At the ML-r²SCAN level, ZnMnTeS (R3m) shows a CBM effective mass of 1.61 m0.

According to ML-r2SCAN+rVV10, LiBiCl4 (C2/c) has a CBM effective mass of 1.58 m0.

At the ML-r2SCAN, without spin-orbit coupling, over all directions level, spinel CdIn2S4 shows a CBM effective mass of 0.176 m0.

At the ML-r²SCAN level, Sn2SiO6 (P42/mnm) shows a CBM effective mass of 0.30 m0.

At the ML-r2SCAN+rVV10 level, Tl3TeSe3Cl (R3m) shows a CBM effective mass of 0.38 m0.

At the ML-r²SCAN level, Zr3Sc3Ga4N11 (I41/a) shows a CBM effective mass of 0.71 m0.

At the ML-r2SCAN+U level, Ba2InWO6 (I4/mmm) shows a CBM effective mass of 2.63 m0.

According to ML-r2SCAN+rVV10, Na3TaS4 (Pnma) has a CBM effective mass of 2.66 m0.

At the ML-r2SCAN+U+rVV10 level, NaGaUCl6 (P-31c) shows a CBM effective mass of 29 m0.

According to ML-r2SCAN+rVV10, Cs2OsBrCl5 (I4mm) has a CBM effective mass of 12.2 m0.

According to ML-r2SCAN+rVV10, Hg3S2I2 (Imma) has a CBM effective mass of 0.254 m0.

At the ML-r2SCAN+rVV10 level, PbIn2I8 (C2/m) shows a CBM effective mass of 0.65 m0.

According to ML-r2SCAN+U, MgBa2O4 (R-3m) has a CBM effective mass of 1.06 m0.

According to ML-r2SCAN+U, SrBiCr2O6 (P1) has a CBM effective mass of 3.6 m0.

At the ML-r²SCAN level, Mg2Zn3Te5 (C2) shows a CBM effective mass of 0.161 m0.

At the ML-r2SCAN+rVV10 level, SnAs4Te7 (P-3m1) shows a CBM effective mass of 0.177 m0.

According to ML-r²SCAN, CsRbNpO4 (I4mm) has a CBM effective mass of 2.21 m0.

At the ML-r2SCAN+rVV10 level, C22H30N4O12Ga3 (P-1) shows a CBM effective mass of 18.1 m0.

At the ML-r²SCAN level, C6H12N6O10Zn (P-1) shows a CBM effective mass of 13.1 m0.

At the ML-r2SCAN+rVV10 level, Zn2H3ClCuN (Pnma) shows a CBM effective mass of 0.42 m0.

According to ML-r2SCAN+rVV10, C14H14FPO2 (P-1) has a CBM effective mass of 7.0 m0.

According to ML-r²SCAN, MgReH9 (Pm-3m) has a CBM effective mass of 0.78 m0.

At the ML-r2SCAN+U level, LiScSi2O6 clinopyroxene (P21/c) shows a CBM effective mass of 9.0 m0.

At the ML-r²SCAN level, Rb2Al(SO4)F3 (Pbcn) shows a CBM effective mass of 0.53 m0.